Learned estimates of DFT results for real and hypothetical materials

ML-r²SCAN run on LiMgIn2 [Fm-3m] finished: interband imaginary permittivity ε″ at 1.25 eV = 30
ML-r²SCAN run on Ta5Ti3Mo13W [Cmmm] finished: interband imaginary permittivity ε″ at 1.25 eV = 34
ML-r2SCAN+rVV10 run on HgSi3SbP [P21/m] finished: interband imaginary permittivity ε″ at 1.25 eV = 7
ML-r²SCAN run on Cu₅Ga [I-43d, #220] finished: interband imaginary permittivity ε″ at 1.25 eV = 17